Surrogate-model predictions

Formula & Theory & Work of separation [J/m²] \\
\hline
Fm-3m Au(110) on Pnma IrSi(011) & surrogate r²SCAN+rVV10 & 2.34 \\
β-Co(110) on a LiGa(110) substrate & surrogate r²SCAN+rVV10 & 3.16 \\